Estimates, from a fitted model

Answer: the room-temperature ML-estimated thermal conductivity of As2Se2.7O0.3 is 0.62 W m⁻¹ K⁻¹.

Answer: the room-temperature ML-estimated thermal conductivity of CeCo12Os4 [Im-3, no. 204] is 5.6 W m⁻¹ K⁻¹.

Answer: the room-temperature ML-estimated thermal conductivity of Fe5O12Tm3 is 5.8 W m⁻¹ K⁻¹.

Answer: the room-temperature ML-estimated thermal conductivity of Al5Dy3O12 is 5.3 W m⁻¹ K⁻¹.